These calculated values have been blurred a little, so none is exact

| Formula | Symmetry | System | Functional | E_b (energy released on pairing) for (Al_Hf-Y_Hf) (q = 0) formed from Al_Hf (q = 0) + Y_Hf (q = 0) [eV] |
|---|---|---|---|---|
| HfO2 | Pca2_1, #29 | Al_Hf-Y_Hf associate | approximate DFT-HSE06 | 1.57 |